Surrogate-model predictions

With ML-estimated HSE, we obtain for Zn_i migration in 4H-CSi (q=+1) a migration barrier of 1.21 eV.